At the ML-r2SCAN with HSE06 band edges level, a Sc3In contact on c-BN(110) (remark: this method failed a lab check) shows a hole barrier of 2.62 eV.

According to ML-r2SCAN+SOC, Ba4PdTi2Se10 [P-1] has a conduction spin splitting coefficient α of 0.0000 eV Å.